Rough figures, taken from calculations and perturbed at random.

Q: What is the approximate r²SCAN+rVV10 with HSE06 band edges electron barrier from the lower sheet into the upper for the MoTe<sub>2</sub>/BiBrTe vdW heterojunction? A: about 0.6 eV.
In this work, the electron barrier from the lower sheet into the upper for antimonene on PtTe2 at the approximate r²SCAN+rVV10 with HSE06 band edges level is about 0.66 eV.
At the approximate r²SCAN+rVV10 with HSE06 band edges level, the electron barrier from the lower sheet into the upper for the antimonene/WS<sub>2</sub> vdW heterojunction is about 0.49 eV.
Estimated electron barrier from the lower sheet into the upper for the YOBr/GaTe vdW heterojunction (approximate r²SCAN+rVV10 with HSE06 band edges): 1.53 eV.
Approximate r²SCAN+rVV10 with HSE06 band edges puts the electron barrier from the lower sheet into the upper for the BiTeBr/In2Se3-tet vdW heterojunction at -1.4 eV.
Our approximate r²SCAN+rVV10 with HSE06 band edges estimate of the electron barrier from the lower sheet into the upper for the Mo<sub>0.25</sub>W<sub>0.75</sub>S<sub>2</sub>/MoSeS vdW heterojunction is 0.39 eV.
With approximate r²SCAN+rVV10 with HSE06 band edges, the electron barrier from the lower sheet into the upper for the PtSe<sub>2</sub>/GaTe vdW heterojunction is -0.3 eV.
The approximate r²SCAN+rVV10 with HSE06 band edges data give the electron barrier from the lower sheet into the upper for the Mo<sub>0.75</sub>W<sub>0.25</sub>S<sub>2</sub>/WTe<sub>2</sub> vdW heterojunction as -0.59 eV.
Result for the BN/WTeSe vdW heterojunction, approximate r²SCAN+rVV10 with HSE06 band edges level, electron barrier from the lower sheet into the upper: about 2.93 eV.
For the In2Se3-tet/HfSe<sub>3</sub> vdW heterojunction, the approximate r²SCAN+rVV10 with HSE06 band edges electron barrier from the lower sheet into the upper is 0.4 eV.
At the approximate r²SCAN+rVV10 with HSE06 band edges level, the electron barrier from the lower sheet into the upper for the Mo<sub>0.25</sub>W<sub>0.75</sub>S<sub>2</sub>/MoSeTe vdW heterojunction is -0.56 eV.
Question: For the BiOCl/SnSb<sub>2</sub>Te<sub>4</sub> vdW heterojunction, what is the electron barrier from the lower sheet into the upper in approximate r²SCAN+rVV10 with HSE06 band edges? Answer: -0.46 eV.
For BiBrTe on BiTeBr, the approximate r²SCAN+rVV10 with HSE06 band edges electron barrier from the lower sheet into the upper is 1.04 eV.
When MoTeS on phosphorene is treated with approximate r²SCAN+rVV10 with HSE06 band edges, the electron barrier from the lower sheet into the upper is -0.82 eV.
